Approximate values from a learned model for materials that may not exist

Q: What does ML-r2SCAN give for triclinic Na<sub>2</sub>SnMoO<sub>6</sub> (P-1, triclinic) (at 300 K)?
A: The specific-heat-weighted anharmonic phonon linewidth in percent of frequency is 4.51.

Q: What does ML-r²SCAN+rVV10 give for chalcopyrite silver aluminum telluride (at 300 K)?
A: The specific-heat-weighted anharmonic phonon linewidth in percent of frequency is 2.98.

Q: What does ML-r2SCAN give for orthorhombic Ra<sub>2</sub>CaPd<sub>3</sub>O<sub>6</sub> (Fmmm, orthorhombic) (at 300 K)?
A: The specific-heat-weighted anharmonic phonon linewidth in percent of frequency is 3.83.

Q: What does ML-r²SCAN+rVV10 give for monoclinic CaLa<sub>2</sub>Te<sub>2</sub>Se<sub>2</sub> (P2/m, monoclinic) (at 300 K)?
A: The specific-heat-weighted anharmonic phonon linewidth in percent of frequency is 1.19.

Q: What does ML-r²SCAN+U give for trigonal Cd<sub>3</sub>Sn<sub>2</sub>TiO<sub>9</sub> (P-3m1, trigonal) (at 300 K)?
A: The specific-heat-weighted anharmonic phonon linewidth in percent of frequency is 4.42.

Q: What does ML-r²SCAN+U give for Fe2Pd2O7 (Fd-3m) (at 300 K)?
A: The specific-heat-weighted anharmonic phonon linewidth in percent of frequency is 3.38.

Task: estimate the ML-r2SCAN result for monoclinic Zn<sub>2</sub>(AsO<sub>4</sub>)Cl (P2<sub>1</sub>/m, monoclinic) (at 300 K).
Answer: specific-heat-weighted anharmonic phonon linewidth in percent of frequency 4.61

Task: estimate the ML-r2SCAN result for monoclinic AlAg<sub>4</sub>GeAsS<sub>8</sub> (C2, monoclinic) (at 300 K).
Answer: specific-heat-weighted anharmonic phonon linewidth in percent of frequency 7.74

Q: What does ML-r²SCAN+U+rVV10 give for CrI2 (C2/m) (at 300 K)?
A: The specific-heat-weighted anharmonic phonon linewidth in percent of frequency is 2.47.

Task: estimate the ML-r²SCAN+U result for Bi2V2O7 (Cc) (at 300 K).
Answer: specific-heat-weighted anharmonic phonon linewidth in percent of frequency 4.51

Task: estimate the ML-r²SCAN+U result for rhombohedral ZnScTi(PO<sub>4</sub>)<sub>3</sub> (R3c, rhombohedral) (at 300 K).
Answer: specific-heat-weighted anharmonic phonon linewidth in percent of frequency 4.59

Task: estimate the ML-r2SCAN result for fergusonite terbium niobate (at 300 K).
Answer: specific-heat-weighted anharmonic phonon linewidth in percent of frequency 2.49

Task: estimate the ML-r2SCAN result for rhombohedral Ca<sub>4</sub>MnO<sub>5</sub> (R-3m, rhombohedral) (at 300 K).
Answer: specific-heat-weighted anharmonic phonon linewidth in percent of frequency 3.79

Q: What does ML-r2SCAN give for orthorhombic Na<sub>2</sub>SiOS<sub>2</sub> (Cmc2<sub>1</sub>, orthorhombic) (at 300 K)?
A: The specific-heat-weighted anharmonic phonon linewidth in percent of frequency is 3.70.

Task: estimate the ML-r2SCAN result for Sr3In2P4 (C2/c) (at 300 K).
Answer: specific-heat-weighted anharmonic phonon linewidth in percent of frequency 2.54

Q: What does ML-r2SCAN give for Cu2GeO4 (Ama2) (at 300 K)?
A: The specific-heat-weighted anharmonic phonon linewidth in percent of frequency is 1.79.

Task: estimate the ML-r2SCAN result for YPtF7 (P21) (at 300 K).
Answer: specific-heat-weighted anharmonic phonon linewidth in percent of frequency 3.84

Task: estimate the ML-r²SCAN+U result for CaVO3 (P21/m) (at 300 K).
Answer: specific-heat-weighted anharmonic phonon linewidth in percent of frequency 2.00

Q: What does ML-r2SCAN give for cubic Ba<sub>4</sub>CaBi<sub>6</sub>Rh<sub>2</sub>F<sub>34</sub> (P-43m, cubic) (at 300 K)?
A: The specific-heat-weighted anharmonic phonon linewidth in percent of frequency is 6.59.

Q: What does ML-r²SCAN+rVV10 give for orthorhombic BiSbCl<sub>6</sub> (Pmn2<sub>1</sub>, orthorhombic) (at 300 K)?
A: The specific-heat-weighted anharmonic phonon linewidth in percent of frequency is 7.24.

Task: estimate the ML-r2SCAN result for rhombohedral Sr<sub>2</sub>Zr<sub>9</sub>N<sub>2</sub>O<sub>17</sub> (R-3, rhombohedral) (at 300 K).
Answer: specific-heat-weighted anharmonic phonon linewidth in percent of frequency 2.50

Q: What does ML-r²SCAN+U give for CoSO4 (Pnma) (at 300 K)?
A: The specific-heat-weighted anharmonic phonon linewidth in percent of frequency is 2.95.

Task: estimate the ML-r²SCAN+rVV10 result for monoclinic CsKSiSeS<sub>2</sub> (C2, monoclinic) (at 300 K).
Answer: specific-heat-weighted anharmonic phonon linewidth in percent of frequency 5.97

Q: What does ML-r²SCAN+U give for monoclinic C<sub>6</sub>H<sub>12</sub>N<sub>2</sub>O<sub>8</sub> (P2<sub>1</sub>/c, monoclinic) (at 300 K)?
A: The specific-heat-weighted anharmonic phonon linewidth in percent of frequency is 6.14.

Task: estimate the ML-r2SCAN result for rhombohedral Sr<sub>6</sub>YSc(AlO<sub>3</sub>)<sub>6</sub> (R-3, rhombohedral) (at 300 K).
Answer: specific-heat-weighted anharmonic phonon linewidth in percent of frequency 3.31

Q: What does ML-r²SCAN+rVV10 give for ZnGeSbAs (Cc) (at 300 K)?
A: The specific-heat-weighted anharmonic phonon linewidth in percent of frequency is 0.73.

Task: estimate the ML-r²SCAN+rVV10 result for Zn3CsI7 (P3m1, trigonal) (evaluated at temperature T = 300 K).
Answer: specific-heat-weighted anharmonic phonon linewidth in percent of frequency 6.86

Task: estimate the ML-r²SCAN+rVV10 result for triclinic ordered BaTe<sub>1.5</sub>S<sub>0.5</sub> (P1, triclinic) (at 300 K).
Answer: specific-heat-weighted anharmonic phonon linewidth in percent of frequency 3.36

Task: estimate the ML-r²SCAN+U result for Tl2SnRuSe3O3 (P1) (at 300 K).
Answer: specific-heat-weighted anharmonic phonon linewidth in percent of frequency 4.97

Task: estimate the ML-r2SCAN result for monoclinic Ca<sub>5</sub>Hf<sub>2</sub>N<sub>6</sub> (C2/m, monoclinic) (at 300 K).
Answer: specific-heat-weighted anharmonic phonon linewidth in percent of frequency 2.57

Q: What does ML-r2SCAN give for hexagonal CaYbSi<sub>3</sub>GeN<sub>7</sub> (P6<sub>3</sub>mc, hexagonal) (at 300 K)?
A: The specific-heat-weighted anharmonic phonon linewidth in percent of frequency is 1.19.

Task: estimate the ML-r2SCAN result for CsNaRe2O8 (P-3m1) (at 300 K).
Answer: specific-heat-weighted anharmonic phonon linewidth in percent of frequency 7.76